Read every value below as a machine-learned estimate of what the stated method would give, not as a calculation or measurement. Some random noise has been added.

For the Cr interstitial at the plane of contact between HfGe2 and Si(110) (remark: an idealized interface), the surrogate r2SCAN segregation energy (best interface site versus semiconductor bulk, negative values favour pile-up) is -1.59 eV.
For the attachment energy (one extra neutral interstitial joining a neutral cluster, positive if bound) for the defect in Si (Fd-3m) made by adding an interstitial Sc atom to the In3V cluster, the surrogate HSE06 value is 1.55 eV.
The predicted binding energy (neutral pair relative to its separate neutral parts, positive if bound) for a single Ca atom replacing Ge with one Re atom in place of a host Si atom as its nearest neighbour in SiGe (F-43m), using surrogate HSE06, is about 2.1 eV.
Surrogate r2SCAN predicts the minimum segregation energy (interface minus semiconductor interior, at the most favourable site) for one Nb atom in an interstitial position at the junction of BeCu and SiGe(001) (remark: an idealized interface) to be -1.7 eV.
If you need the stepwise interstitial binding energy for the vacancy-dopant cluster Sb2V in germanium after capturing Ni at an interstitial site (remark: all defects neutral), surrogate HSE06 gives about 3.0 eV.
For the interfacial segregation energy (energy at the preferred interface site, taking the semiconductor interior as zero) of the Mo_i defect at the boundary between Si(001) and a film of Hf5Ge3 (remark: an idealized interface), surrogate r2SCAN yields -2.57 eV.
Note that the surrogate r2SCAN+rVV10 relaxed separation work for the Bi(0001)/LaScO3(010) (orthorhombic perovskite structure) junction incorporating 6.1 atoms/nm² of H (remark: this method failed a lab check: a work of adhesion's change between two substrates) is 0.5 J/m2.
Within the surrogate r2SCAN approximation, the relaxed work of separation for K(110) on TaN-ended tungsten carbide-type TaN(10-11) with 5.7 atoms of B per square nanometre between them (remark: not checked against measurements) takes the value 1.08 J/m2.
For an extra Fe atom between lattice sites adjacent to Ca on the Ge sublattice in germanium, the neutral binding energy (referenced to the two isolated neutral defects, positive if pairing is favoured) at the surrogate HSE06 level of theory is 2.14 eV.
